Formula  Symmetry  Theory  Remark  Result
tetragonal La₄CoAg  P4/mcc, #124  ML-r2SCAN meta-GGA  probably metallic, and in good metals electrons carry most of the heat  minimum lattice thermal conductivity 0.288 W/(m K)
monoclinic KCoF₄  P2₁, #4  ML-r²SCAN+U  -  largest spin moment within a sphere 3.11 μB
triclinic Cs₂CuCo(CN)₆  P1, #1  ML-HSE06 hybrid DFT  -  refractive index 1.610
InₓAl₁₋ₓSb (x = 0.3125)/Zn₀.₃₇₅Cd₀.₅₆₂₅Mg₀.₀₆₂₅Te heterojunction grown on CdTe(110)  -  ML-HSE06+SOC  -  predicted first layer's gap 0.83 eV
hexagonal Rb₃In₂Br₉  P6₃/mmc, #194  ML-r²SCAN and r²SCAN+rVV10  -  highest polar longitudinal frequency 231 cm-1
cubic Sr₄Ga₆O₁₂S  I-43m, #217  ML-r2SCAN meta-GGA  -  electron Frohlich coupling 2.92
rhombohedral BaPtO₃  R-3, #148  ML-r²SCAN+rVV10  -  predicted least direct gap 2.05 eV
InₓGa₁₋ₓSb (x = 0.4375)/InₓGa₁₋ₓSb (x = 0.1875) heterojunction grown on InAs(001)  -  ML-HSE06+SOC  -  predicted first layer's gap 0.330 eV